Machine-learning estimates for materials that may not exist (not simulated directly)

compound & symmetry & system & theory & remark & result \\
\hline
amorphous La$_{2}$O$_{3}$/Y$_{2}$O$_{3}$-doped SiO$_{2}$ (7.2 mol% La$_{2}$O$_{3}$ and 3.9 mol% Y$_{2}$O$_{3}$) & - & - & ML-r²SCAN & a learned potential made the glass & predicted gap with tail states 4.59 eV \\
Ag$_{9}$O$_{2}$F$_{14}$ & P1 & - & ML-r2SCAN+rVV10 & - & effective hole mass 6.3 m_0 \\
Sr2Li4GdBiTe4S3 & Ibam & - & ML-r²SCAN & - & ε$_{∞}$ (r2SCAN) 7.05 \\
Ba$_{3}$V$_{2}$O$_{8}$(0001) on Cu$_{3}$TaSe$_{4}$(110) & - & - & ML-r2SCAN+rVV10 with HSE06 band edges & - & VBO (Ba$_{3}$V$_{2}$O$_{8}$ − Cu$_{3}$TaSe$_{4}$) -2.06 eV \\
NaCl(100) on cubic GaN(110) & - & - & ML-r2SCAN+rVV10 with HSE06 band edges & - & VBO (NaCl − GaN) -2.27 eV \\
lutetium tantalate & Amm2 & - & ML-r2SCAN+U & - & effective hole mass 2.22 m_0 \\
Li2RuMo & F-43m & Li and Ru on each other's sites, charge: 0 & ML-r²SCAN & - & antisite pair formation energy (nearby sites) 0.25 eV \\
junction between AlAs and GaP, pseudomorphic on InP(001) & - & - & ML-HSE06+SOC & this method failed a lab check & VBO (AlAs − GaP) -0.35 eV \\